Surrogate-model predictions for possibly hypothetical materials (not first-principles results)

the PdZr/Al2O3 interface was studied in ML-DFT (r2SCAN) (remark: a learned potential made the glass; this method failed a lab check), where its WF_eff equals 3.87 eV.
Within ML-hybrid DFT (HSE06), rubidium silver bismuth chloride [R-3, No. 148] is found to have an estimated band gap Eg of 3.20 eV.
Within ML-r2SCAN+rVV10, TlTbS2 [I-42m, No. 121] is found to have a B0 of 52 GPa.
ZnCdCu2P2 [P63/mmc, No. 194] was studied in ML-hybrid DFT (HSE06), where its estimated band gap Eg equals 0.00 eV.
BaRaMg2F8 [I-4] was studied in ML-DFT (r2SCAN), where its CBM effective mass equals 0.52 mₑ.
I-42d CdSnAs2(110) on top of I41/a NbO2(100) was studied in ML-r2SCAN+rVV10 with HSE06 band edges, where its valence band offset ΔEv (positive if lower in NbO2) equals 0.47 eV.
a Ru(0001) coating on LiYF4(112) was studied in ML-r2SCAN+rVV10 with HSE06 band edges, where its n-type Schottky barrier height equals 4.23 eV.
The (0001) surface of Rb2F [P63/mmc] was studied in ML-DFT (r2SCAN), where its surface formation energy equals 0.10 J/m^2.